{"compound": "Y3Fe2Ga9", "space_group": "Immm", "method": "ML-DFT-r2SCAN", "resistivity × MFP along the best axis [×10⁻¹⁶ Ω m²]": 30.4}